compound	symmetry	functional	result
orthorhombic Hf3Zn2Si3	No. 63	ML-r2SCAN	imaginary part of the dielectric function at 633 nm 20.8
tetragonal La2ScCo3Sn4	No. 115	ML-r2SCAN	reflectivity (633 nm) 47.3 %